Approximate values from a learned model for possibly hypothetical materials (not calculations):

We ran ML-r2SCAN+rVV10 on ScNbO₄ (110) covered by Rb₂P₃ (001), fit 2 (remark: this method failed a lab check) and found that its work of separation is 0.31 J/m².
When P3121 BaZnO2(01-12) on P21/c TaON(100) is calculated with ML-r2SCAN+rVV10 (remark: this method failed a lab check), the work of separation is 1.94 J/m².
When Cr (110) covered by Fe₂O₃ (0001), fit 2 is calculated with ML-r2SCAN+rVV10 (remark: this method failed a lab check), the work of separation is 2.93 J/m².
When CrO₂ (100) covered by SrTl (110) is calculated with ML-r2SCAN+rVV10 (remark: this method failed a lab check), the work of separation is 2.79 J/m².
We ran ML-r2SCAN+rVV10 on cubic TaN (100) covered by PbCl₂ (101) (remark: this method failed a lab check) and found that its work of separation is 0.96 J/m².
We ran ML-r2SCAN+rVV10 on GaAs (110) covered by KAuO₂ (010), fit 2 (remark: this method failed a lab check) and found that its work of separation is 0.23 J/m².
When P63mc MoN(10-10) on Pnma GeS(001) is calculated with ML-r2SCAN+rVV10 (remark: this method failed a lab check), the work of separation is 1.39 J/m².
When I-42d ZnGeP2(110) on P63/mmc Zr2N2S(0001) is calculated with ML-r2SCAN+rVV10 (remark: this method failed a lab check), the work of separation is 0.85 J/m².
When BiPO₄ (101̄0) covered by CaPdF₆ (011̄2) is calculated with ML-r2SCAN+rVV10 (remark: this method failed a lab check), the work of separation is 0.52 J/m².
We ran ML-r2SCAN+rVV10 on orthorhombic BaTiO₃ (100) covered by Y₂BiO₂ (001) (remark: this method failed a lab check) and found that its work of separation is 2.67 J/m².
We ran ML-r2SCAN+rVV10 on AgCl (100) covered by cubic GaN (110) (remark: this method failed a lab check) and found that its work of separation is 1.12 J/m².
We ran ML-r2SCAN+rVV10 on P63/mmc Cr2AlC(0001) on R3m CsGeI3(11-20) (remark: this method failed a lab check) and found that its work of separation is 1.74 J/m².